interface between Ru3Pb and amorphous zirconia | ML-r2SCAN meta-GGA (remark: a learned potential made the glass; this method failed a lab check) | effective gate work function φm,eff: 4.35 eV
junction between In0.3125Ga0.6875P0.4375Sb0.5625 and indium phosphide, coherently strained to (001)-oriented InP | ML-HSE06+SOC (remark: this method failed a lab check) | valence band offset Ev(In0.3125Ga0.6875P0.4375Sb0.5625) − Ev(InP): 0.83 eV
Al3Sc(111) on C(110) (diamond structure) | ML-r2SCAN+rVV10 with HSE06 band edges | electron injection barrier: 4.15 eV
Ho4B4O11F2 (space group I-42m), (101) surface, from the bulk band edges | ML-r2SCAN meta-GGA (remark: 4f levels left out) | VBM depth below vacuum: 7.20 eV
K2PbTe3O12 (space group R-3m) | ML-HSE06 hybrid DFT | predicted bandgap: 2.54 eV
Mg7ZnTe6S2 (space group P21/m) | ML-HSE06 hybrid DFT | predicted bandgap: 2.61 eV
HfTaB3 (space group Cmcm, #63) | ML-r2SCAN meta-GGA | intraband plasma frequency: 4.18 eV
C13H13AgN4O4S (space group P-1, #2) | ML-r2SCAN+rVV10 | effective mass of a hole (m*h): 9.4 m₀
amorphous HfO2–Ga2O3 (79.5 mol% HfO2, 20.5 mol% Ga2O3) | ML-r2SCAN with HSE06's shift (remark: a learned potential made the glass; this method failed a lab check) | predicted Tauc gap energy ET: 5.18 eV
MnCuSi15Se14 (space group R-3m, #166), (11-23) face | ML-r2SCAN meta-GGA | specific surface energy: 0.43 J/m²
Rh2NbO2 (space group I4/mmm, #139) | ML-r2SCAN+rVV10 | predicted bandgap: 0.00 eV
zinc chloride (010) (Pna21)/LaAsTe (001) (Pnma) | ML-r2SCAN+rVV10 with HSE06 band edges | valence band offset Ev(ZnCl2) − Ev(LaAsTe): -3.60 eV
amorphous La56Ti17Si16Zr11 oxide | ML-r2SCAN with HSE06's shift (remark: a learned potential made the glass; this method failed a lab check) | predicted Tauc gap energy ET: 4.77 eV
MnIn2TeO8 (space group Cmmm, #65), (112) face, from the bulk band edges | ML-HSE06 hybrid DFT | VBM depth below vacuum: 8.00 eV
Li2SeO4 (space group P4122) | ML-r2SCAN meta-GGA | isotopically pure average lattice thermal conductivity at 300 K (r2SCAN, BTE): 3.7 W/mK
ScPd3 (110) (Pm-3m) deposited on Bi12GeO20 (100) (I23) | ML-r2SCAN+rVV10 with HSE06 band edges (remark: this method failed a lab check) | electron injection barrier: 0.72 eV